A fitted model's guesses for known or invented materials (not first-principles results):

[ML-DFT (r2SCAN)] melt-quenched amorphous Ca70Ti21B9 (at.%) (remark: a learned potential made the glass; the modulus is about 15% above a fully relaxed glass's): Young's modulus E = 21.2 GPa
[ML-hybrid DFT (HSE06)] MgB4S7 in Pmn2_1: estimated E_gap = 3.79 eV
[ML-DFT (r2SCAN)] Bi4CoSe7 in C2/m: ΔEf = -0.37 eV per atom
[ML-DFT (r2SCAN)] KLi2AsO4 in I-42m: estimated E_gap = 5.10 eV